Learned estimates of DFT results (not first-principles results).

With ML-DFT (r2SCAN), we obtain for amorphous Al77Si12Mg11 oxide (remark: a learned potential made the glass) a formation energy per atom of -3.07 eV per atom. With ML-r²SCAN+rVV10, we obtain for amorphous Si23Se73Te4 (remark: a learned potential made the glass) a formation energy per atom of -0.25 eV per atom.